* Ca10La9Y5Zn8Pd4 in R-3m: ML-r²SCAN plasma energy ħω_p 1.64 eV
* NbRh4Ge in No. 123: ML-r²SCAN plasma energy ħω_p 4.86 eV
* Nb2Al2Fe2Co9Ni9 in No. 121: ML-r²SCAN plasma energy ħω_p 2.88 eV
* Ni3Cu2Ge in No. 65: ML-r²SCAN plasma energy ħω_p 4.92 eV
* LiLa4Hf2CuRh8 in No. 166: ML-r²SCAN plasma energy ħω_p 3.53 eV
* Pt6Ge2Ga in No. 189: ML-r²SCAN plasma energy ħω_p 4.21 eV
* Sr4GaS2 in Cmcm: ML-r²SCAN plasma energy ħω_p 1.56 eV
* La2Ni3Si in No. 194: ML-r²SCAN plasma energy ħω_p 3.01 eV